BaHfN₂ (001) (P4/nmm) on CuInSe₂ (101) (I-42d)
functional: ML-r2SCAN+rVV10 with HSE06 band edges
valence offset (film less substrate): 0.43 eV

NiGeO₃ in Pmma
functional: ML-r2SCAN+U and HSE06
static permittivity: 7.5

Au (100)/Bi₂Se₃ monolayer junction
functional: ML-r2SCAN+rVV10
unrelaxed work of separation: 0.76 J/m²

SrLaSb₂O₃N₃ in Pmc2₁, (120)-oriented surface
functional: ML-r2SCAN meta-GGA
ionization energy: 4.58 eV

Ba2Rh3AgBi4 in P-4m2
functional: ML-r2SCAN+rVV10
energy of formation: -0.50 eV/atom

glassy Zr₀.₈₉Y₀.₁₁O₁.₉₄
functional: ML-r2SCAN meta-GGA
remark: a learned potential made the glass
static dielectric constant: 23.6

CoAlF₆ in P-1
functional: ML-r2SCAN+U
mean electron mass: 29 m_e

BaAl2VP3O14 in Pc
functional: ML-GW (G0W0 from r2SCAN)
predicted band gap: 5.44 eV

Hf₆Mn₃Al₂Ga₃Ru₂ in F-43m
functional: ML-r2SCAN meta-GGA
energy of formation: -0.50 eV/atom

Cs₁₁TaTe₃S₇ in P-31m
functional: ML-r2SCAN+rVV10
mean electron mass: 1.89 m_e

R-3m Ba3P2O8(0001) on Fm-3m SrSe(100)
functional: ML-r2SCAN+rVV10
remark: this method failed a lab check
work of separation: 0.35 J/m²

La₃In₂Al in P-3m1
functional: ML-r2SCAN meta-GGA
predicted band gap: 0.00 eV

melt-quenched amorphous Ti₀.₇₄Sn₀.₂₆
functional: ML-r2SCAN+rVV10
remark: a learned potential made the glass
density: 5.44 g/cm³

PbF₂ (110) (Fm-3m) on GeAsSe (001) (Pnna)
functional: ML-r2SCAN+rVV10 with HSE06 band edges
valence offset (film less substrate): -1.09 eV

glassy Bi₀.₅₄W₀.₄₆O₂.₁₉
functional: ML-r2SCAN+rVV10
remark: a learned potential made the glass
formation energy: -1.90 eV/atom

ZrO₂ with a Ni₃Hf overlayer
functional: ML-r2SCAN meta-GGA
remark: a learned potential made the glass
unrelaxed work of separation: 2.85 J/m²

glassy Hf₀.₃₃Ag₀.₁₆Ge₀.₁₆Se₀.₃₅
functional: ML-r2SCAN with HSE06's shift
remark: a learned potential made the glass; this method failed a lab check
predicted Tauc gap: 1.81 eV

V₂FeNi₃Pb₂ in R-3m
functional: ML-r2SCAN meta-GGA
phonon-limited resistivity at 300 K: 96 μΩ cm

ZrO₂ with a largely disordered Tl₃Ni overlayer, with 7 O/nm² at the interface
functional: ML-r2SCAN meta-GGA
remark: a learned potential made the glass; this method failed a lab check
effective work function: 4.95 eV

gallium(III) phosphide in P6₃mc, (10-13)-oriented surface, from the bulk band edges
functional: ML-HSE06 hybrid DFT
ionization energy: 5.51 eV

magnesium cyanamide in P6₃/mmc, hydrogen interstitial, in the growth regime where the defect forms most readily
functional: ML-r2SCAN with HSE06 band edges
remark: further charges may be stable
formation energy with Fermi level in mid gap: 2.52 eV

Mg₅Zr₃F₂₂ in P2₁2₁2
functional: ML-HSE06 hybrid DFT
electronic permittivity: 2.17

GaAs₀.₅Sb₀.₅/Al₀.₃₁₂₅Ga₀.₆₈₇₅Sb interface, (001) orientation, at the in-plane lattice constant of AlP
functional: ML-HSE06 + SOC
remark: this method failed a lab check
electron barrier from the first layer into the second: -0.25 eV

Ca₂ZnCrN₄ in Pmn2₁
functional: ML-r2SCAN meta-GGA
remark: without LO-TO splitting
top optical phonon: 863 cm-1

Y₃Ge₃Bi₄ in Cmcm, (061)-oriented surface
functional: ML-r2SCAN+rVV10
work function: 4.14 eV

Hf6Ni16Si7 in Fm-3m
functional: ML-r2SCAN meta-GGA
energy of formation: -0.78 eV/atom

Ni (100)/MoSSe monolayer (Se side down) junction
functional: ML-r2SCAN+rVV10 with HSE06 band edges
remark: this method failed a lab check
electron barrier: 0.94 eV

HfCrAl4 in Pmma, (013) surface
functional: ML-r2SCAN meta-GGA
surface energy: 1.54 J/m2

amorphous Ca0.5La0.5O1.07N0.12 on GaN
functional: ML-r2SCAN with hybrid band edges
remark: a learned potential made the glass; this method failed a lab check
electron barrier: 0.90 eV

manganese molybdate in C2/m
functional: ML-r2SCAN+U and HSE06
electronic permittivity: 3.63

TlNbSBr₄ in C2, (100)-oriented surface
functional: ML-r2SCAN meta-GGA
ionization energy: 6.86 eV

Ta2Co2AlGe in P-4m2, (112) surface
functional: ML-r2SCAN meta-GGA
surface energy: 2.34 J/m2